Output of a DFT surrogate (not calculations).

Crystal; Symmetry; Method; Bulk modulus [GPa]
VFe3C; P4/mmm; ML-DFT-r2SCAN; 181
GaSnBi; R3m, #160; ML-r2SCAN+rVV10; 44.6
CaCuN; Pnma, #62; ML-r2SCAN+rVV10; 92
CaPu4CrF16; Cmce, #64; ML-r2SCAN+U; 90
AuSn3Te2; I4/mmm, #139; ML-DFT-r2SCAN; 53
Zn2Ni3Sn2; P-4m2, #115; ML-DFT-r2SCAN; 128
SbAsOSeMo; I-4, #82; ML-r2SCAN+D4; 46.0
ordered Cs1.8Rb0.2CdTe; I-4, #82; ML-DFT-r2SCAN; 11.4
ZnAu2O4; I4_1/amd, #141; ML-DFT-r2SCAN; 78
La4Si8Sn2C3F38; P31m, #157; ML-DFT-r2SCAN; 30.0
Ba2Mg6In; C2/m, #12; ML-DFT-r2SCAN; 27.6
AcNbZn3; P63/mmc; ML-DFT-r2SCAN; 81